Estimates, from a fitted model

Columns: ML-estimated bandgap [electron-volts]; ML-estimated Debye temperature [K]
Eu0.96Zr0.04ErCuS3 1.85 265
Lu0.06Tb0.94VO4 3.61 419
NaIn0.99Ge0.01Te2O6 4.08 287
Fm-3m Mg2Si0.49Ge0.51 0.74 520
C2 Al2K2Te3Se 2.60 175
Sr3Bi0.424P0.636N0.97O0.05 1.09 293
In0.54Dy0.46VS4 1.44 242
Pb0.99Ca0.01SO4 5.05 267
Cc TiAsO5 3.36 467
PbCrS0.08O3.92 2.30 243
Ag2BeS4Sn 2.29 258
Na2HgGeS4 2.62 199
Al0.41Sb1.59Se0.15 0.66 210
LaFeTeS6 1.41 258
NaRh5S8 0.83 327
Yb4Zr(TeO)4 0.78 209